Within ML-r2SCAN+rVV10, V2P2O7 (C2/m) (at 300 K) is found to have an isotopically pure lattice thermal conductivity of 9.9 W/mK.